Machine-learning estimates for materials that may not exist (not first-principles results)

B₂Co (P4/mmm) by ML-r2SCAN meta-GGA → ω_p 4.87 eV
Hf₂O(AsO₄)₂ (C2/m) by ML-HSE06 hybrid DFT → predicted electronic band gap 6.24 eV
Hg₅S₈ (mercury sulfide) (C2/m), (11-1) face, from the bulk band edges by ML-r2SCAN meta-GGA → IP 5.62 eV
Sr₅N₂Se₂ (C2/m) by ML-r2SCAN+rVV10 → predicted electronic band gap 1.06 eV
Cd(0001) on LaAlO₃(11−20) by ML-r2SCAN+rVV10 with HSE06 band edges → electron barrier height 1.25 eV
film of amorphous Si₀.₇Ga₀.₃O₁.₈₅ on Ge by ML-r2SCAN with hybrid band edges (remark: a learned potential made the glass; this method failed a lab check) → conduction band offset (CBO, Si₀.₇Ga₀.₃O₁.₈₅ minus Ge) 3.03 eV
Y-Zn-Au compound Y₅ZnAu (Cc) by ML-r2SCAN meta-GGA → heat of formation -0.35 eV per atom
potassium in tantalum at 400 K by ML-r2SCAN meta-GGA → Gibbs energy of GB segregation -1.79 eV
MgRh₂Se₄ (magnesium rhodium selenide) (Fd-3m) by ML-r2SCAN meta-GGA (remark: without LO-TO splitting) → top zone-centre optical mode 293 cm^-1
C₁₄H₁₅N₃OS₂ (P-1) by ML-r2SCAN meta-GGA → electronic contribution to the dielectric constant from r2SCAN 3.14
NiCoGe₂ (nickel cobalt germanide) (Pnma), (001) face by ML-r2SCAN meta-GGA → vacuum work function 4.61 eV
Al₈Th₁₁ReN₂₄ (aluminum thorium rhenium nitride) (Amm2) by ML-r2SCAN meta-GGA → bulk modulus B 191 GPa
V-Mn-Ir compound VMn₃Ir₄ (P-4m2), (001) face by ML-r2SCAN meta-GGA → *OH adsorption energy ΔE from r2SCAN -0.80 eV
potassium metatitanate (Cmcm), Nb_Ti center by ML-r2SCAN with HSE06 band edges (remark: further charges may be stable) → (0/+1) level relative to the valence band maximum 3.98 eV
CuAl₃O₆ (copper aluminum oxide) (Cm), (010) face, from the bulk band edges by ML-r2SCAN meta-GGA → IP 7.17 eV
Nb2In3GaRh5 (Cmcm) by ML-r2SCAN meta-GGA → predicted electronic band gap 0.00 eV
In0.0625Al0.9375As0.875Sb0.125/GaAs on GaAs(110) by ML-HSE06+SOC (remark: this method failed a lab check) → ΔE_c (GaAs relative to In₀.₀₆₂₅Al₀.₉₃₇₅As₀.₈₇₅Sb₀.₁₂₅) 0.00 eV
NdMoSb₃ (neodymium molybdenum antimonide) (Pbcm) by ML-r2SCAN meta-GGA → ω_p 2.65 eV
bilayer Pb5S2I6 by ML-r2SCAN+rVV10 (remark: this method failed a lab check) → work of separation 0.220 J m-2
CaZr₀.₅Sn₀.₅O₃/LaScS₃, pseudomorphic on LSAT(001) by an ML model of a dielectric-dependent hybrid+SOC (remark: this method failed a lab check) → ΔE_c (LaScS₃ relative to CaZr₀.₅Sn₀.₅O₃) -1.24 eV
LaYO3 (Pnma), (121) surface by ML-r2SCAN+rVV10 → IP 5.63 eV
PtBi contact to AlGaN₂(0001) by ML-r2SCAN meta-GGA → interface energy 1.49 J m-2
Ti-Au-Pt compound Ti₄Au₃Pt (Pmm2) by ML-r2SCAN meta-GGA → bulk modulus B 158 GPa
amorphous Hf0.6Tb0.4O1.8 on GaN by ML-r2SCAN with hybrid band edges (remark: a learned potential made the glass; this method failed a lab check; 4f levels left out) → conduction band offset (CBO, Hf₀.₆Tb₀.₄O₁.₈ minus GaN) 1.74 eV